Ba3Ca2V15O40 (space group R-3m, No. 166) by ML-r2SCAN+U -> ΘD 402 K
La4PdRuPt2 (space group Pmm2, No. 25) by ML-DFT (r2SCAN) -> ΘD 176 K
GaFeAsO6 (space group P1, No. 1) by ML-r2SCAN+U -> ΘD 599 K
BaAuNiGe2 (space group I4mm) by ML-DFT (r2SCAN) -> ΘD 233 K
CaKVF6 (space group P312, No. 149) by ML-r2SCAN+U -> ΘD 309 K
Ge2Se3 (space group Pnma) by ML-r2SCAN+rVV10 -> ΘD 202 K
Sc2OSb (space group C2/c, No. 15) by ML-DFT (r2SCAN) -> ΘD 337 K
ZnDy2CuO5 (space group Pnma) by ML-r2SCAN+U -> ΘD 404 K
AgAu5Sn6 (space group C2/m, No. 12) by ML-DFT (r2SCAN) -> ΘD 148 K
ordered Ba0.25Sr0.75 (space group P2/m, No. 10) by ML-DFT (r2SCAN) -> ΘD 124 K
MgRhGe (space group Pnma, No. 62) by ML-DFT (r2SCAN) -> ΘD 339 K
Ag6TaNbS8 (space group P-4m2, No. 115) by ML-r2SCAN+rVV10 -> ΘD 173 K
RaAg2PdF6 (space group C2/m) by ML-DFT (r2SCAN) -> ΘD 190 K
Ba6Al2Fe9S2 (space group P2, No. 3) by ML-DFT (r2SCAN) -> ΘD 213 K
ordered Sr0.25Ca0.75Te (space group Pm-3m, No. 221) by ML-DFT (r2SCAN) -> ΘD 249 K
BaFe4As12 (space group Im-3) by ML-DFT (r2SCAN) -> ΘD 440 K